Estimated by a model fitted to DFT

InSe(0001) [P6₃/mmc] deposited on trigonal BiPO₄(0001) was studied in ML-predicted r²SCAN+rVV10, where its W_sep equals 0.3 J m⁻².
Si-terminated Mo₅Si₃(110) covered by RuAl(110) was studied in ML-predicted r²SCAN+rVV10 (remark: this method has passed no lab check, and failed one on pairs that react), where its W_sep equals 4 J m⁻².
Within ML-predicted r²SCAN+rVV10, cubic ScAl₃(100) deposited on tetragonal BaWO₄(001) (remark: this method failed a lab check: work of separation) is found to have a W_sep of 1.1 J m⁻².
tetragonal VNi₃(001) deposited on orthorhombic HfSi₂(010) was studied in ML-predicted r²SCAN+rVV10, where its W_sep equals 5.9 J m⁻².
tetragonal RbN₃(100) deposited on β-Ba₂TiO₄(001) was studied in ML-predicted r²SCAN+rVV10, where its W_sep equals 0.6 J m⁻².
cubic YH₂(110) deposited on cubic ZrMo₂(111) was studied in ML-predicted r²SCAN+rVV10, where its W_sep equals 2.4 J m⁻².
Within ML-predicted r²SCAN+rVV10, WC-type ZrTe(112̄0) deposited on cubic SrMg(110) is found to have a W_sep of 1.2 J m⁻².
Within ML-predicted r²SCAN+rVV10, hexagonal HfB₂(101̄1) deposited on L10 NbIr(110) is found to have a W_sep of 4.7 J m⁻².
cubic Ca(110) deposited on cubic LaMg(100) was studied in ML-predicted r²SCAN+rVV10, where its W_sep equals 1.1 J m⁻².
Within ML-predicted r²SCAN+rVV10, I4/mcm SrS2(112) on Fm-3m LuN(100) is found to have a W_sep of 0.8 J m⁻².
Within ML-predicted r²SCAN+rVV10, Fm-3m RbI(110) on R-3m Sb2Te3(0001) is found to have a W_sep of 0.2 J m⁻².
Within ML-predicted r²SCAN+rVV10, tetragonal Ta₂Ni(101) deposited on fcc Cu(100) is found to have a W_sep of 4.2 J m⁻².